Machine-learning estimates, not calculations

| Formula | Method | Remark | Work of separation W_sep [J/m²] |
|---|---|---|---|
| LaCd(111) (Pm-3m) covered by IrSi(010) (Pnma) | ML-r²SCAN+rVV10 | - | 3.23 |
| Pt(100) (Fm-3m) covered by TaP(103) (I4_1md) | ML-r²SCAN+rVV10 | - | 4.19 |
| Pm-3m TiIr3(111) on R-3c LaAlO3(10-11) | ML-r²SCAN+rVV10 | this method failed a lab check: work of separation | 1.56 |
| P-6m2 TaN(10-10) on Pnnm RuAs2(101) | ML-r²SCAN+rVV10 | this method failed a lab check: work of separation | 1.36 |